Learned estimates of DFT results for possibly hypothetical materials (not simulated directly):

| Compound | Theory | Remark | Work per unit area to separate the interface without relaxation [J/m2] |
|---|---|---|---|
| Ta$_3$Os gate electrode on HfSiO$_4$ | ML-r2SCAN | a learned potential made the glass | 2.32 |
| Ti$_3$Cu gate electrode on ZrO$_2$ | ML-r2SCAN | a learned potential made the glass | 4.22 |